Ba4LaS5 (space group I4/m); ML-r2SCAN+rVV10; volume 31 Å³/atom